A fitted model's guesses for known or invented materials (not calculations):

amorphous germanium-arsenic-sulfur (8 at.% Ge, 6 at.% As and 86 at.% S) was studied in ML-r²SCAN+D3 (remark: a learned potential made the glass), where its predicted energy gap excluding band tails equals 2.42 eV.